Properties predicted by machine learning:

We ran an ML model of a learned potential on As8Sb11Te20S61 glass (at.%) and found that its density is 3.75 g/cm³.

When amorphous Ta68Si32 oxide is calculated with an ML model of a learned potential, the density is 5.21 g/cm³.

When Ga9Ge8Te29Se54 glass (at.%) is calculated with an ML model of a learned potential, the density is 4.75 g/cm³.

When amorphous As62Y29Ta9 oxynitride with 5% N is calculated with an ML model of a learned potential, the density is 4.61 g/cm³.

When amorphous Ga15Ge12Sb5Se68 is calculated with an ML model of a learned potential, the density is 4.42 g/cm³.

When SrO–La2O3–SiO2 glass (52.3 mol% SrO, 16.3 mol% La2O3, 31.4 mol% SiO2) is calculated with an ML model of a learned potential, the density is 4.59 g/cm³.

When Ga18Ge63Si6Se13 glass (at.%) is calculated with an ML model of a learned potential, the density is 4.76 g/cm³.

We ran an ML model of a learned potential on amorphous Ge40As22Te38 and found that its density is 5.21 g/cm³.

We ran an ML model of a learned potential on GeO2–Al2O3–SrO glass (80.9 mol% GeO2, 6.4 mol% Al2O3, 12.8 mol% SrO) and found that its density is 3.48 g/cm³.

We ran an ML model of a learned potential on Ga16Ge26Sb21Se37 glass (at.%) and found that its density is 5.09 g/cm³.

We ran an ML model of a learned potential on amorphous Si34As27Se39 and found that its density is 3.46 g/cm³.

We ran an ML model of a learned potential on amorphous Mg61Sb39 oxide and found that its density is 4.00 g/cm³.

We ran an ML model of a learned potential on Ge41Si12As9Te38 glass (at.%) and found that its density is 4.93 g/cm³.

We ran an ML model of a learned potential on Sr0.49Si0.31Y0.2O0.83N0.39 glass and found that its density is 4.16 g/cm³.

When amorphous Si40Al28Sc17Hf15 oxide is calculated with an ML model of a learned potential, the density is 3.37 g/cm³.

When Ge11As21Sb24S44 glass (at.%) is calculated with an ML model of a learned potential, the density is 3.99 g/cm³.

When Ge21Si17S62 glass (at.%) is calculated with an ML model of a learned potential, the density is 2.28 g/cm³.

We ran an ML model of a learned potential on Ge17Sb29Se54 glass (at.%) and found that its density is 4.95 g/cm³.

We ran an ML model of a learned potential on La0.41Ta0.35Te0.24O1.36N0.41 glass and found that its density is 6.09 g/cm³.

When amorphous Ga11S89 is calculated with an ML model of a learned potential, the density is 2.24 g/cm³.

We ran an ML model of a learned potential on Ga3Ge36As61 glass (at.%) and found that its density is 4.79 g/cm³.

We ran an ML model of a learned potential on amorphous Ge14Sb3Te53Se30 and found that its density is 5.05 g/cm³.

We ran an ML model of a learned potential on Sr0.59Si0.23Y0.18O0.91N0.27 glass and found that its density is 4.22 g/cm³.

We ran an ML model of a learned potential on amorphous Ge27As25Se48 and found that its density is 4.35 g/cm³.